| crystal | symmetry | case | theory | remark | result |
|---|---|---|---|---|---|
| zirconium-iron metallic glass (87 at.% Zr and 13 at.% Fe) | - | - | ML-r2SCAN | a learned potential made the glass; the modulus is about 15% above a fully relaxed glass's | Young's modulus (Y) 63 GPa |
| LaRhPdP₂ | P4/nmm, No. 129 | - | ML-r2SCAN | - | estimated E_gap 0.00 eV |
| TbErAg₂Se₄ | Cmm2, No. 35 | Mg substituting for Tb | ML-r2SCAN with HSE06 band edges | further charges may be stable; 4f levels left out | acceptor ionization energy (0/-) 0.01 eV |
| Dy₂Mn₁₂P₇(213̄0) slab | P6̄, No. 174 | - | ML-r2SCAN | - | surface formation energy 1.55 J/m2 |